These calculated values have been blurred a little, so none is exact

Compound & Space group & Case & Method & Remark & Result \\
\hline
hexagonal gallium nitride & - & Ga–C complex (Ga_i–C_N) & approximate HSE06 & - & transition level above valence band (+2/0) 2.59 eV \\
monoclinic ZrO2 & P21/c & C on O's site next to a vacancy of O & approximate HSE06 & - & transition level above valence band (-1/-2) 5.05 eV \\
HfZrO4 (HZO) & Pc, monoclinic & Ti–Mg complex (TiHf–MgHf), an ordered alloy & approximate HSE06 & the host may rearrange around Mg_Hf–Ti_Hf(+2); the host may rearrange around Mg_Hf–Ti_Hf(+1) & transition level above valence band (+2/+1) 0.13 eV \\
alpha-quartz SiO2 & P3221 & S on O's site next to interstitial Na & approximate HSE06 & - & transition level above valence band (0/-1) 5.84 eV \\
InGaZnO4 (IGZO) & P2/m, monoclinic & vacancy–Sn complex (VZn–SnIn), an ordered alloy & approximate HSE06 & the host may rearrange around Sn_In–v_Zn(+1); Sn_In–v_Zn can rearrange into a lower defect & transition level above valence band (+1/-1) 0.7 eV \\
sphalerite-type cadmium telluride & - & H–vacancy complex (H_i–Va_Te) & approximate HSE06 & - & transition level above valence band (+1/-1) 1.66 eV \\
diamond (carbon) & - & N–Al complex (NC–AlC) & approximate HSE06 & - & transition level above valence band (-1/-2) 5.15 eV \\
ferroelectric orthorhombic hafnium oxide & - & H–vacancy complex (H_i–Va_Hf) & approximate HSE06 & the host may rearrange around v_Hf–H_i(+2); a lower state of v_Hf–H_i(+2) may be missing; the host may rearrange around v_Hf–H_i(+1) & transition level above valence band (+2/+1) 0.24 eV \\